ML-r2SCAN with HSE06's shift predicts that amorphous La55Si40Mg5 oxide (remark: a learned potential made the glass; this method failed a lab check) has a refractive index at 633 nm of 1.854.
ML-r2SCAN with HSE06's shift predicts that Ti0.81Nb0.14W0.05O2.12 glass (remark: a learned potential made the glass; this method failed a lab check) has a refractive index at 633 nm of 2.384.
ML-r2SCAN with HSE06's shift gives amorphous Y70Si24S6 oxide (remark: a learned potential made the glass; this method failed a lab check) a refractive index at 633 nm of 1.864.
ML-r2SCAN with HSE06's shift predicts that Zn0.74Sn0.2W0.06O1.32 glass (remark: a learned potential made the glass; this method failed a lab check) has a refractive index at 633 nm of 2.068.
ML-r2SCAN with HSE06's shift predicts that La0.61Ta0.39O1.89 glass (remark: a learned potential made the glass; this method failed a lab check) has a refractive index at 633 nm of 2.066.
ML-r2SCAN with HSE06's shift gives amorphous Zn44Si29Al27 oxide (remark: a learned potential made the glass; this method failed a lab check) a refractive index at 633 nm of 1.699.
ML-r2SCAN with HSE06's shift gives Pt0.36Si0.64 glass (2.564 g/cc) (remark: a learned potential made the glass; this method failed a lab check) a refractive index at 633 nm of 3.21.
ML-r2SCAN with HSE06's shift predicts that In0.39Zn0.38Ga0.23O1.31 glass (remark: a learned potential made the glass; this method failed a lab check) has a refractive index at 633 nm of 2.066.